* W3O6(V2O7) (space group Pnma, #62): ML-r²SCAN+rVV10, from the Fermi surface average plasma frequency ω_p 1.76 eV
* Ni2Pd2C3 (space group C2/m, #12), (20-1) surface: ML-r2SCAN WF 4.86 eV
* MnZn5 (space group I4/mcm), Mn and Zn on each other's sites, charge: 0: ML-r2SCAN total energy change on exchanging the positions of two nearby atoms 0.23 eV
* Au2HfS3 (space group P-3m1): ML-r²SCAN+rVV10 conduction-band effective mass 0.48 mₑ
* Ni3SnO5 (space group Pc, #7): ML-r²SCAN+U+rVV10 enthalpy of formation -1.44 eV atom⁻¹
* Na2CuTaSe4 (space group Fddd, #70): ML-r2SCAN compression modulus 20.5 GPa
* TiN(100) (Fm-3m) on a LiH(100) (Fm-3m) substrate: ML-r²SCAN+rVV10 (remark: this method failed a lab check) W_sep 0.73 J/m²
* bilayer Ag3TeO3(OH): ML-r²SCAN+rVV10 (remark: this method failed a lab check) work of separation W_sep 0.450 J/m²